{"formula": "strontium thioaluminate (SrAl2S4)", "sg": "P63", "case": "Li replacing Sr, in the growth regime where the defect forms most readily", "xc": "ML-r2SCAN with HSE06 band edges", "remark": "further charges may be stable", "formation energy with the Fermi level at midgap [eV]": 0.23}
{"formula": "Rb4LiSc2CuP4", "sg": "Pmm2", "case": "Rh on P's site", "xc": "ML-DD-RSH-CAM", "remark": "further charges may be stable", "(0/1-) thermodynamic transition level above the valence band edge [eV]": 1.51}